Approximate values from a learned model for possibly hypothetical materials

Task: estimate the ML-r²SCAN result for a dilute Ru solute in Fe (Im-3m).
Answer: solution energy E_sol (elemental solute reference) 0.37 eV

Q: What does ML-r²SCAN give for a dilute La solute in W (Pm-3n)?
A: The solution energy E_sol (elemental solute reference) is 5.23 eV.

Task: estimate the ML-r²SCAN result for a dilute Si solute in Mo (Im-3m).
Answer: solution energy E_sol (elemental solute reference) -0.54 eV

Task: estimate the ML-r²SCAN result for Cu as a dilute alloying solute in zirconium (P6_3/mmc).
Answer: solution energy E_sol (elemental solute reference) 0.58 eV

Q: What does ML-r2SCAN+rVV10 give for Ge as a dilute alloying solute in elemental bismuth (C2/m)?
A: The solution energy E_sol (elemental solute reference) is 0.54 eV.

Task: estimate the ML-r²SCAN result for Sc as a dilute alloying solute in body-centered cubic zinc metal.
Answer: solution energy E_sol (elemental solute reference) -1.00 eV

Task: estimate the ML-r²SCAN result for a dilute Mn solute in Cu (Fm-3m).
Answer: solution energy E_sol (elemental solute reference) 0.16 eV